formula & symmetry & case & method & diffusion barrier [eV] \\
\hline
Cd$_3$Ca$_2$SeS$_4$ & I$\bar{4}$m2 & Cd vacancy migration, ion charge: 2, path: the easiest & ML-r2SCAN+rVV10 on a learned potential's paths & 0.69 \\
CrIr3 & P63/mmc & Ir migration by the vacancy mechanism, path: the easiest & ML-r2SCAN on a learned potential's paths & 2.64 \\
WZnO$_4$ & P3$_2$21 & O vacancy migration, ion charge: -2, path: the easiest & ML-HSE06 on a learned potential's paths & 0.79 \\
Ba3Sn2O5S2 & P4/mmm & S migration by the vacancy mechanism, charge: 3, path: the easiest & ML-r2SCAN on a learned potential's paths & 1.10 \\
FeGeF$_7$ & C222$_1$ & F vacancy migration, ion charge: -1, path: the easiest & ML-HSE06 on a learned potential's paths & 0.57 \\
Pu4Np6H10Ir2Br3Cl15 & P-1 & Np migration by the vacancy mechanism, charge: 1, path: the easiest & ML-HSE06 on a learned potential's paths & 2.07 \\
Co & P6$_3$/mmc & Co vacancy migration, path: the easiest & ML-r2SCAN on a learned potential's paths & 0.76 \\
Hg$_5$TlBr$_{11}$ & C2/m & Br vacancy migration, ion charge: -1, path: the easiest & ML-HSE06 on a learned potential's paths & 0.70 \\
CuPtB$_2$ & Cmcm & Pt vacancy migration, path: the easiest & ML-r2SCAN on a learned potential's paths & 1.93 \\
C$_{12}$H$_{15}$Cl$_2$O$_4$P & P2$_1$ & C vacancy migration, ion charge: 2, path: the easiest & ML-r2SCAN on a learned potential's paths & 0.93 \\
Ba5(PO4)3F & P63/m & F migration by the interstitial mechanism, charge: -1, path: the easiest & ML-r2SCAN on a learned potential's paths & 0.10 \\
MgCs$_2$SiTe$_4$ & Pbcn & Cs vacancy migration, ion charge: 1, path: the easiest & ML-HSE06 on a learned potential's paths & 0.41 \\